According to ML-r2SCAN+rVV10, amorphous TeO2–Al2O3–Nb2O5 (88.3 mol% TeO2, 7.8 mol% Al2O3, 3.9 mol% Nb2O5) (remark: a learned potential made the glass) has a Young's modulus of 50.1 GPa.
At the ML-DFT-r2SCAN level, V2RhIr5 [Amm2] shows an energy of formation of -0.53 eV per atom.
At the ML-r2SCAN+rVV10 with HSE06 band edges level, a Mo (110) contact to monolayer phosphorene (remark: this method failed a lab check) shows an electron barrier of 0.61 eV.
At the ML-DFT-r2SCAN level, Cr in Cu at 450 K shows a free energy of segregation to grain boundaries of -0.31 eV.
According to ML-DFT-r2SCAN, CdB2 [P6/mmm] has an energy of formation of 0.21 eV per atom.
According to ML-DFT-r2SCAN, the (311) surface of PtO2 [Pa-3] has an adsorption energy of CO by r2SCAN of -2.02 eV.
At the ML-r2SCAN+rVV10 level, a Cd (0001) contact to monolayer HfS2 shows a unrelaxed work of separation of 0.52 J/m².
According to ML-DFT-r2SCAN, the (001) facet of VO(PO4) [C2/m] has an ionization potential of 8.56 eV.